Neural-network predictions for possibly hypothetical materials (not simulated directly):

| Crystal | Symmetry | System | Method | Migration barrier [eV] |
|---|---|---|---|---|
| zirconium monosilicide | Pnma | Si hopping between interstitial positions, path: the easiest | ML-r2SCAN on a learned potential's paths | 1.02 |
| palladium monogermanide | Cmcm | Ge diffusion via vacancies, path: the easiest | ML-r2SCAN on a learned potential's paths | 0.54 |